Properties predicted by machine learning for real and hypothetical materials (not simulated directly).

## amorphous SiO2–HfO2 dielectric stack whose Gd–Na–O interlayer contains 10.9×10¹⁴ cations per square centimetre (50% Gd and 50% Na)
ML-r²SCAN results
remark: a learned potential made the glass; this method failed a lab check; the HfO2 is largely crystalline
threshold shift: -1.101 V

## LaAl0.5Lu0.5O3/KTaO3 heterostructure on a (001) PbSnO3 substrate
an ML model of a dielectric-dependent hybrid+SOC results
remark: this method failed a lab check
electron barrier from the first layer into the second: -2.95 eV

## tetragonal Li5PS (102) (#123)
ML-r2SCAN+rVV10 results
surface energy: 0.63 J/m²

## Y3Au2 contact on 6H-SiC (0001)
ML-r2SCAN with HSE06 band edges results
remark: this method failed a lab check
electron barrier: 0.95 eV

## cubic InAl3As4 (#215), vacancy on the As sublattice (V(As))
ML-HSE06 results
remark: further charges may be stable
transition level above valence band (0/-1): 1.31 eV

## SrMnIr8Pd4 (I4)
ML-r²SCAN results
energy of formation: -0.11 eV per atom

## Na6WO4(O2)2 (Fd-3m), Co on O's site
ML-DD-RSH-CAM results
remark: further charges may be stable
transition level above valence band (+1/0): 3.77 eV

## monoclinic AgSc(TeO4)2 (#12)
ML-GW (G0W0 from r2SCAN) results
estimated band gap: 2.58 eV

## amorphous As94Ta6 oxide
ML-r²SCAN results
remark: a learned potential made the glass
formation energy: -1.85 eV/atom

## amorphous As68Sc28Ta4 oxynitride with 37% N
ML-HSE06 results
remark: a learned potential made the glass
estimated gap with tail states: 3.41 eV

## monoclinic Na2LiInP2 (#4), T/K = 300
ML-r2SCAN+rVV10 results
isotopically pure lattice thermal conductivity: 1.91 W/(m K)

## triclinic Bi8In7AlO24 (#1)
ML-optB86b-vdW results
energy of formation: -1.59 eV per atom

## triclinic C4H7N8NaO3 (001) (#2), from the bulk band edges
ML-HSE06 results
ionization potential: 7.20 eV

## tetragonal Zn3BeS4 (#121), Zn(i) diffusion, ion charge: 2, path: the easiest
ML-HSE06 on a learned potential's paths results
migration barrier: 0.63 eV

## LiZnN (110) (F-43m)/TiO2 (101) (I41/amd)
ML-r2SCAN+rVV10 with HSE06 band edges results
valence offset (film less substrate): 2.70 eV

## Ho2AlGe2 (Immm)
ML-r2SCAN, quasi-harmonic to first order results
mean linear thermal expansion at 300 K by r2SCAN: 12.0 10⁻⁶/K

## orthorhombic CsNb4Br11 (#51), H in an interstitial position (H(i))
ML-r2SCAN+rVV10 with HSE06 band edges results
remark: further charges may be stable
transition level above valence band (+1/0): 0.35 eV

## monolayer PtS2 on Ru(0001)
ML-r2SCAN+rVV10 results
unrelaxed work of separation: 2.04 J/m²

## trigonal RbNaAgSb (#164)
ML-r2SCAN+rVV10 results
bulk modulus: 22.1 GPa

## rhombohedral YCo2RuGa4 (#166)
ML-r2SCAN+rVV10 results
plasma frequency: 2.92 eV

## Hg0.1875Zn0.75Cd0.0625Te/CdS0.5625Se0.4375 heterostructure on a (001) GaSb substrate
ML-HSE06+SOC results
remark: this method failed a lab check
electron barrier from the first layer into the second: -0.84 eV

## tetragonal Rb2SrZrF8 (#82)
ML-r²SCAN results
hole mass: 23.6 m_e

## triclinic ScVCu3Ag2BiO10 (#2), T/K = 300
ML-r²SCAN results
isotopically pure lattice thermal conductivity: 1.65 W/(m K)

## largely disordered Tl3Ni on amorphous HfO2
ML-r²SCAN results
remark: a learned potential made the glass
unrelaxed work of separation: 0.43 J/m²